Estimates for ideal, clean interfaces

1. rhombohedral Bi₃Se₄ (0001)/orthorhombic Ca₂SnO₄ (010) stack: ML-estimated r²SCAN+rVV10 (remark: this method failed a lab check: work of separation) work of separation 0.61 J m⁻²
2. rhombohedral SbI₃ (101̄1)/tetragonal BaSe₃ (001) stack: ML-estimated r²SCAN+rVV10 work of separation 0.36 J m⁻²